ML estimates for possibly hypothetical materials:

* Fm-3m Rh(100) on I-42d CuInTe2(110): ML-r2SCAN+rVV10 with HSE06 band edges (remark: this method failed a lab check) n-SBH 0.21 eV
* Sr₄GdTaO₈ (1 1 0) surface (Cmmm): ML-DFT (r2SCAN) IP 3.84 eV
* SrNiO2 (Cmcm), O vacancy: ML-hybrid DFT (HSE06) (remark: further charges may be stable) acceptor ionization energy (0/-) 1.89 eV
* C₈H₈F₆N₂O₄S₂ (Cc): ML-r2SCAN+rVV10 m_h* 10.8 m0
* Zr₂VFe₃ (1 0 1) surface (P1): ML-DFT (r2SCAN) electron work function 3.41 eV
* ZrTi₂PdO (I4/mcm), O vacancy diffusion, path: the easiest: ML-r2SCAN on a learned potential's paths migration energy ΔE_m 2.43 eV
* tetragonal GeO₂ (101) deposited on SnO (001), fit 2: ML-r2SCAN+rVV10 with HSE06 band edges hole barrier from GeO₂ into SnO -2.90 eV
* NbN (Fm-3m), N and Nb on each other's sites, charge: 0: ML-DFT (r2SCAN) ΔE for site exchange of a nearby atom pair 10.56 eV